Learned estimates of DFT results for possibly hypothetical materials (not calculations).

With ML-DFT (r2SCAN), we obtain for the (11-20) facet of DySi₆Te₈ (R-3, No. 148) a r2SCAN-calculated oxygen adsorption energy ΔE_O of -1.04 eV.
With ML-RPBE, we obtain for the (010) surface of Sr5Sn2P6 (Pbam) a DFT-RPBE adsorption energy E_ads of H of 0.07 eV.
Calculations on the (213) facet of VTi₄SiSb₂ (I4/mcm, No. 140) with ML-DFT (r2SCAN) yield a r2SCAN-calculated fluorine adsorption energy ΔE_F of -2.83 eV.
With ML-BEEF-vdW, on RPBE's structures, we obtain for the (130) facet of ZnCoSc (Cmcm, No. 63) a CO adsorption energy (BEEF-vdW) of -1.91 eV.
Calculations on the (001) facet of Ga₃₂SiC₂₄N₇ (Pmmm, No. 47) with ML-RPBE yield a DFT-RPBE adsorption energy E_ads of N of 0.83 eV.
With ML-RPBE, we obtain for the (111) facet of PbZnPt (F-43m, No. 216) a CH₃ adsorption energy using the revised PBE functional of Hammer, Hansen and Nørskov of 0.97 eV.
Calculations on the (01-15) facet of Bi₃Ag (R-3m, No. 166) with ML-DFT (r2SCAN) yield a r2SCAN-calculated hydrogen adsorption energy ΔE_H of 0.39 eV.
With an ML model of the study of adsorption in HSE06 (starting from r²SCAN+rVV10's structures), we obtain for the (100) facet of Cd₂₂Be₇Mg₃S₃₂ (P-43m, No. 215) a sulfur adsorption energy calculated with the HSE06 hybrid functional of 0.54 eV.
Calculations on the (103) facet of Pt₄Y₂GeP₃ (P4mm, No. 99) with ML-DFT (r2SCAN) yield a r2SCAN-calculated sulfur adsorption energy ΔE_S of -1.52 eV.
Calculations on the (110) facet of InIrLu₂ (F-43m, No. 216) with ML-RPBE yield a DFT-RPBE adsorption energy E_ads of C of 1.96 eV.
Calculations on the (100) facet of Sn₂NiSr (Pnma, No. 62) with ML-RPBE yield a DFT-RPBE adsorption energy E_ads of O of -0.71 eV.
With an ML model of the study of adsorption in HSE06+D4 (starting from r²SCAN's structures), we obtain for the (2-1-12) facet of In₄Al₆As₃P₇ (P-31m, No. 162) an E_ads of CO (HSE06+D4) of -0.75 eV.
Calculations on the (110) facet of C₁₉H₂₀O (Cmc2₁, No. 36) with ML-RPBE yield a DFT-RPBE adsorption energy E_ads of H of 0.69 eV.
With ML-RPBE, we obtain for the (11-22) surface of Mg2PtZn6 (P-3m1) a DFT-RPBE adsorption energy E_ads of N of 0.50 eV.
With ML-DFT (r2SCAN), we obtain for the (11-21) surface of LaIrGa (P-62m) a r²SCAN adsorption energy of H₂O of -0.82 eV.
Calculations on the (20-1) facet of GaNi₃Si₅ (C2/c, No. 15) with ML-RPBE yield a DFT-RPBE adsorption energy E_ads of O of -0.11 eV.